Neural-network predictions for possibly hypothetical materials

ML-DFT-r2SCAN gives the Ni host with Sr solute at T = 600 K a GB segregation free energy of -2.19 eV.